Estimates for ideal, clean interfaces

cubic CaSe(100) on an orthorhombic KAs(001) substrate; estimated r²SCAN+rVV10; separation work: 0.3 J/m^2